LaSe on Ge(110)
functional: ML-DFT-r2SCAN
γ_int: 0.64 J m⁻²

La4SiAs2O [I-4m2]
functional: ML-DFT-r2SCAN
Drude plasma energy ħΩ_p: 0.97 eV

amorphous Ti0.76Nb0.14Zn0.1O1.97
functional: ML-r2SCAN+rVV10
remark: a learned potential made the glass
Young's modulus of elasticity: 114 GPa

amorphous silicon calcium aluminum oxynitride (Ca/(Si+Ca+Al) = 0.36, Al/(Si+Ca+Al) = 0.05, N/(N+O) = 0.11)
functional: ML-DFT-r2SCAN
remark: a learned potential made the glass
static k value: 8.1